Estimates for ideal, clean interfaces

Q: What does ML-predicted r2SCAN+rVV10 give for Cmcm InVO4(010) on I41/a BaWO4(101)?
A: The ideal work of separation is 0.5 J m⁻².

Task: estimate the ML-predicted r2SCAN+rVV10 result for a V (110) (Im-3m)/WTe2 (001) (Pmn2_1) junction.
Answer: ideal work of separation 1.8 J m⁻²

Q: What does ML-predicted r2SCAN+rVV10 give for a Ru (10-10) (P6_3/mmc)/ScRh3 (100) (Pm-3m) junction?
A: The ideal work of separation is 5.4 J m⁻².

Task: estimate the ML-predicted r2SCAN+rVV10 result for a Cr3C (011) (Pnma)/VIr3 (110) (Pm-3m) junction.
Answer: ideal work of separation 5.8 J m⁻²

Task: estimate the ML-predicted r2SCAN+rVV10 result for P63/mmc Ta2GaC(0001) on Pm-3m HoTl(110).
Answer: ideal work of separation 3.3 J m⁻²

Q: What does ML-predicted r2SCAN+rVV10 give for V-terminated SrVO3 (001) (cubic perovskite structure) covered by Ce (001) (remark: this method has passed no lab check, and failed one on pairs that react)?
A: The ideal work of separation is 3.1 J m⁻².

Task: estimate the ML-predicted r2SCAN+rVV10 result for a ZrSiS (001) (P4/nmm)/ZnIn2Se4 (001) (I-4) junction (remark: this method failed a lab check: work of separation).
Answer: ideal work of separation 0.4 J m⁻²

Task: estimate the ML-predicted r2SCAN+rVV10 result for a LaGa2 (10-12) (P6/mmm)/YPt3 (100) (Pm-3m) junction.
Answer: ideal work of separation 3.6 J m⁻²

Q: What does ML-predicted r2SCAN+rVV10 give for a CuSe2 (001) (Pnnm)/CdCl2 (0001) (R-3m) junction (remark: this method failed a lab check: work of separation)?
A: The ideal work of separation is 0.2 J m⁻².

Q: What does ML-predicted r2SCAN+rVV10 give for a WC (10-10) (P-6m2)/Bi (01-12) (R-3m) junction?
A: The ideal work of separation is 1.6 J m⁻².

Q: What does ML-predicted r2SCAN+rVV10 give for Pbcn Mo2C(010) on P63/mmc Zr(0001)?
A: The ideal work of separation is 4.8 J m⁻².

Q: What does ML-predicted r2SCAN+rVV10 give for R-3m Sb(01-15) on P-62m CaAgP(10-10) (remark: this method failed a lab check: work of separation)?
A: The ideal work of separation is 1.1 J m⁻².

Q: What does ML-predicted r2SCAN+rVV10 give for a CaF2 (111) (Fm-3m)/Nd2O3 (01-11) (P-3m1) junction?
A: The ideal work of separation is 1.1 J m⁻².

Task: estimate the ML-predicted r2SCAN+rVV10 result for Nb2O5 (100) (B-type pentoxide structure) covered by Zr (0001) (remark: this method failed a lab check: a work of adhesion's change between two substrates).
Answer: ideal work of separation 4.3 J m⁻²

Q: What does ML-predicted r2SCAN+rVV10 give for Pnma GdGaO3(100) on Ia-3 Tm2O3(110)?
A: The ideal work of separation is 2 J m⁻².

Q: What does ML-predicted r2SCAN+rVV10 give for a ScPO4 (100) (I4_1/amd)/Ba2ZnSb2 (110) (Ibam) junction?
A: The ideal work of separation is 0.5 J m⁻².